# Approximate values from a learned model for materials that may not exist (not first-principles results)

[ML-DFT-r2SCAN] Ge3 Mg9 N7 Rh2 Ti8 in P4/mmm: resistivity ρ at 300 K = 35.6 uOhm cm
[ML-DFT-r2SCAN] cobalt gold selenide Co2AuSe4 in Fd-3m: resistivity ρ at 300 K = 92 uOhm cm
[ML-DFT-r2SCAN] Pd-Mg-Ni compound PdMg2Ni in Cmcm: resistivity ρ at 300 K = 6.9 uOhm cm
[ML-PBEsol+SOC] Mn-Ni-Ga compound Mn2Ni3Ga in P3m1: resistivity ρ at 300 K = 20.6 uOhm cm
[ML-DFT-r2SCAN] Y-Al compound YAl7 in Fm-3m: resistivity ρ at 300 K = 9.7 uOhm cm
[ML-DFT-r2SCAN] La-Ir-Au compound LaIr2Au3 in P6/mmm: resistivity ρ at 300 K = 38.5 uOhm cm
[ML-DFT-r2SCAN] barium magnesium germanide Ba3Mg7Ge4 in C2/m: resistivity ρ at 300 K = 102 uOhm cm
[ML-DFT-r2SCAN] zirconium tantalum carbide ZrTaC2 in R-3m: resistivity ρ at 300 K = 17.0 uOhm cm